{"compound": "Ga4Fe7Si2SbW4", "space_group": "I4, No. 79", "method": "ML-DFT-r2SCAN", "predicted electronic band gap [eV]": 0.00}
{"compound": "MgRuZn11", "space_group": "C2/m, No. 12", "method": "ML-DFT-r2SCAN", "predicted electronic band gap [eV]": 0.00}